Estimates from a network trained on simulations (not calculations)

With ML-r2SCAN+rVV10, we obtain for CaAl2Se4 [Cccm] an A^U of 0.81.
With ML-r²SCAN, we obtain for monoclinic CsDyAgRhS$_4$ [C2/c] an A^U of 1.38.
With ML-r²SCAN, we obtain for monoclinic HfCo$_4$Zn$_8$ [C2/m] an A^U of 1.48.
With ML-r²SCAN, we obtain for tetragonal Cu$_2$CoPbS$_4$ [I$\bar{4}$2m] an A^U of 0.88.